These calculated values have been blurred a little, so none is exact.

Property: upper limit on E_mig for 3D diffusion; system: helium interstitial migration in ordered ferroelectric HfZrO4 (Pc, q = 0); approximate r2SCAN value: about 1.90 eV.
The approximate r2SCAN prediction for the minimum computed energy of the pair at 4.91 Å relative to the pair at its shortest separation (total charge -2) of the nitrogen–lanthanum complex (NO–LaZr) in zircon-type ZrSiO4 is about -0.23 eV.
Based on approximate r2SCAN, the dopant energy at the interface relative to that in bulk In0.5Ga0.5As for Sb in place of As or P at the interface of In0.5Ga0.5As on InP(001) (0.72×10¹⁴ per cm²) is estimated at about 0.09 eV.
Here the most negative segregation energy for Zr-doped Au at 450 K is given by approximate r2SCAN as -0.31 eV.
We report the approximate r2SCAN+rVV10 with HSE06 band edges conduction-band edge of ZrS2 above that of WSeTe for ZrS2 on WSeTe (remark: unreliable, as it has next to no gap) as about -1.5 eV.
For a system consisting of the nitrogen–aluminum complex (NO–AlSi) in zircon-type ZrSiO4, the approximate r2SCAN binding energy ((Al(Si)-N(O))^2- from Al(Si)^- + N(O)^-, > 0 is attractive) is -1.20 eV.
For the Schottky barrier Φ_n of cubic CoSi(111) deposited on orthorhombic Si2N2O(110) (remark: this method failed a lab check: a barrier's change between two metals on one substrate), approximate r2SCAN+rVV10 with HSE06 band edges yields 3.6 eV.
System: Be on Al's site next to a vacancy of Al in wurtzite AlN (P63mc) (remark: Be_Al–v_Al can rearrange into a lower defect; v_Al can rearrange into a lower defect); functional: approximate PBE0; binding energy ((Be(Al)-V(Al))^3- from Be(Al)^- + V(Al)^2-, > 0 is attractive): -0.9 eV.
The entry for largely disordered AlPt on amorphous HfO2 with 2 O/nm² between them (remark: a learned potential made the glass) records the approximate r2SCAN work per unit area to separate the interface without relaxation as about 3.56 J/m^2.
In approximate r2SCAN, the energy of the highest-lying transition state in which the impurity atom moves associated with the gold–vacancy pair moving on the nickel sublattice in fcc Ni (Fm-3m) is about 0.7 eV.
Method: approximate r2SCAN+rVV10 with HSE06 band edges; property: conduction-band edge of HfSeS above that of WS2; structure: 1L-HfSeS/1L-WS2; value: -1.0 eV.
The approximate HSE06 value of the binding energy (neutral defects, > 0 is attractive) for the phosphorus–chlorine complex (PC–ClC) in 4H-SiC is 0.22 eV.
The binding energy ((Hf(In)-O(i))^2+ from Hf(In)^+ + O(i)^+, > 0 is attractive) that approximate PBE0 assigns to the oxygen–hafnium complex (O(i)–Hf(In)) in monoclinic InGaZnO4 (P2/m, ordered alloy phase) is 0.02 eV.
In the approximate r2SCAN+rVV10 with HSE06 band edges description of 1L-CF/1L-GaSe, the conduction-band edge of CF above that of GaSe is about -0.69 eV.
Going by approximate r2SCAN+rVV10 with HSE06 band edges, the conduction-band edge of CuInTe2 above that of Ba2CaWO6 for the chalcopyrite CuInTe2(001)/tetragonal Ba2CaWO6(110) heterojunction should be about 0.0 eV.
System: the sulfur–calcium complex (SO–CaHf) in monoclinic HfO2 (P2_1/c); functional: approximate HSE06; metastable E_CBM - E(2+/+): 3.31 eV.
The short answer is that the approximate PBE0 binding energy ((Ge(Si)-Ge(Si))^0 from Ge(Si)^0 + Ge(Si)^0, > 0 is attractive) for the germanium–germanium complex (GeSi–GeSi) in β-Si3N4 is about 0.2 eV.
Based on approximate r2SCAN, the minimum computed energy of the pair at 4.16 Å relative to the pair at its shortest separation (total charge 0) for N on O's site next to Si on Al's site in alpha-Al2O3 (R-3c) is estimated at about 0.74 eV.
